Surrogate-model predictions

## bixbyite Sc2O3, complex formed by an aluminum-on-scandium substitution and an arsenic-on-scandium substitution (AlSc–AsSc)
surrogate hybrid DFT (HSE06) results
remark: shallow levels aren't counted
trap level E_t − E_v (+2/0): 2.97 eV

## bixbyite In2O3, complex formed by an aluminum-on-indium substitution and a sodium-on-indium substitution (AlIn–NaIn)
estimated hybrid DFT (HSE06) results
pairing energy (isolated defects minus complex) for Al_In (q = 0) + Na_In (q = 0) ⇌ (Al_In–Na_In) (q = 0): 0.57 eV

## 4H-SiC, complex formed by a vanadium-on-silicon substitution and the copper interstitial
estimated hybrid DFT (HSE06) results
pairing energy (isolated defects minus complex) for vanadium_Si (q = -1) + Cu_i (q = 0) ⇌ (vanadium_Si–Cu_i) (q = -1): 1.01 eV

## monoclinic ZrO2 (space group #14), complex formed by a tantalum-on-zirconium substitution and a tungsten-on-zirconium substitution (TaZr–WZr)
ML-predicted hybrid DFT (HSE06) results
pairing energy (isolated defects minus complex) for Ta_Zr (q = +1) + W_Zr (q = +1) ⇌ (Ta_Zr–W_Zr) (q = +2): -0.08 eV